Estimates, from a fitted model

# ML-estimated volume modulus [GPa]; ML-estimated atomic volume Ω [Å³ per atom]; ML-estimated modulus of elasticity [gigapascals]; ML-estimated coefficient of thermal expansion [ppm/°C]; ML-estimated temperature of fusion [K]
NbPd2 = 205 15.30 230 10 1915
Sm<sub>3</sub>Si<sub>2</sub>Ni<sub>0.2</sub>Ir<sub>1.8</sub> = 109 20.7 120 10 1772
LaBe2Bi2 = 60 23.6 90 13 1384
Ba<sub>2</sub>CaTl<sub>2</sub>(CoO<sub>4</sub>)<sub>2</sub> = 106 14.65 110 12 1519
Bi<sub>2</sub>Er<sub>6</sub>Cd = 60 27.8 80 13 1706
Pd2W3O = 291 13.86 270 7.5 1878
YC4 = 123 11.38 170 9 2257
NbSn<sub>3</sub> = 86 22.8 110 13 1235
Sr6Ti3WCl2O14 = 80 15.71 100 14 1877
FeHo(AsO4)2 = 101 12.77 130 6.2 1390
Ni<sub>2</sub>W<sub>3</sub>N (P4<sub>1</sub>32) = 379 12.08 390 7.5 1950
Fe<sub>0.89</sub>Ni<sub>0.11</sub> = 146 11.92 180 12 1642
TePt<sub>4</sub>Se<sub>2</sub>S<sub>3</sub> = 67 19.57 80 10 1233
RuTeH7Si2NO5 = 30.1 11.67 37 16 738
Ti2Sc2O7 = 195 11.09 260 9 2031
Fe4P = 153 11.62 140 10 1311
Mn<sub>2</sub>Mo<sub>3</sub>S<sub>11</sub>Sn<sub>3</sub> = 47.6 20.3 70 12 1170
FeAu3S6 = 44.8 20.8 48 13 876
MgZnAu2 = 112 16.44 90 21 1223
WI<sub>3</sub> = 16.4 34.8 25 23 860
Mg<sub>0.97</sub>Mn<sub>0.03</sub>O<sub>2</sub>H<sub>2</sub> = 41.1 8.18 90 15 1000
LiH<sub>4</sub>F<sub>5</sub> (I4<sub>1</sub>/a) = 18.9 9.05 27 35 298
Sr<sub>2</sub>Tl<sub>1.9</sub>Zn<sub>0.1</sub>O<sub>7</sub> = 110 14.49 100 14 1386
TiRh<sub>2</sub> = 219 14.38 240 10 1815